Surrogate-model predictions for materials that may not exist (not calculations):

Nb3Se4/AlGaAs2 (110) interface; ML-DFT-r2SCAN; interfacial energy σ 0.84 J/m^2
SrZnMg(PO4)2 [P-1], (001) surface, from the bulk band edges; ML-r²SCAN+U; VBM depth below vacuum 6.57 eV
Li6Th3Nb6O25 [C2]; ML-DFT-r2SCAN; enthalpy of formation -3.01 eV per atom
NaTaWN4 [#4], point defect Vac(N)^{0}, at the N-rich extreme; ML-DFT-r2SCAN; formation energy E_f 2.33 eV